None of the values below was calculated or measured; each is a machine-learned estimate of what the named method would yield. Some random noise has been added.

Evaluating the binding energy E_b (neutral defects, isolated defects minus complex) for Ag at an interstitial site neighboring an As-on-O substitution in corundum (alumina) with ML-estimated DFT-HSE06 gives 5.4 eV.
In this work, the binding energy E$_b$ for neutral pair from neutral constituents (energy cost of separating the pair) for the Bi–B complex ($\mathrm{Bi_{Zn}}$–$\mathrm{B_{i}}$) in GaInO$_4$Zn (P2/m, ordered arrangement of the alloy atoms) at the ML-estimated DFT-HSE06 level is about 0.1 eV.
In the ML-estimated DFT-HSE06 description of Cr on Sc's site next to F on O's site in cubic Sc2O3 (Ia-3), the binding energy for neutral defects (> 0 is attractive) is about 0.59 eV.
Checked the ML-estimated DFT-HSE06 binding energy (neutral pair relative to its separate neutral parts, positive if bound) for the 1NN complex of substitutional P on the Mo site with an added Hf atom on top of the layer in single-layer MoSe2 and got 3.73 eV.
The pair binding energy (isolated defects minus complex) for neutral defects for Bi incorporated on the S sublattice next to Fe incorporated on the Zn sublattice in zincblende ZnS (F-43m), according to ML-estimated DFT-HSE06, is 4.3 eV.
This section concerns an interstitial vanadium atom adjacent to an interstitial Ni atom in zincblende indium monophosphide, whose binding energy (positive if they attract) (between neutral defects) in ML-estimated DFT-HSE06 is 1.0 eV.
